ML estimates for materials that may not exist (not calculations):

Ba3HfSe5 in Pnma | ML-r2SCAN+rVV10 | mean phonon frequency: 112 cm-1
Ga$_3$In$_9$Mn$_{15}$Ti$_5$ in #111 | ML-r²SCAN | log moment slope with log volume: 0.79
OsBi$_3$O$_7$ in #4 | ML-r2SCAN, of the electrons alone, at long wavelengths | birefringence: 0.175
RuSrH$_6$ in #166 | ML-r2SCAN + spin-orbit coupling | conduction spin splitting coefficient α: 0.0000 eV Å